A fitted model's guesses for real and hypothetical materials.

Calculations on the ZrC/Ga₂AsSb(001) contact with ML-DFT-r2SCAN yield an interface energy of 0.46 J/m². With ML-vdW-DF3-opt2, we obtain for the calcium copper phosphide Ca₂CuP₂ [C2/m, No. 12] a formation energy of -0.97 eV per atom.